ML estimates (not calculations).

1. non-crystalline silicon magnesium oxide (Mg/(Si+Mg) = 0.33): ML-r2SCAN meta-GGA (remark: a learned potential made the glass) ΔEf -2.91 eV/atom
2. non-crystalline Te-As-Se (25 at.% As and 12 at.% Se, balance Te): ML-r2SCAN+D3 (remark: a learned potential made the glass) ΔEf 0.10 eV/atom